crystal; method; remark; conduction-band offset (second layer minus the first layer) [eV]
Ca0.5Pb0.5HfO3/BiAl0.75Ga0.25O3 on SrTiO3(001); an ML model of a dielectric-dependent hybrid + spin-orbit coupling; this method failed a lab check; -1.85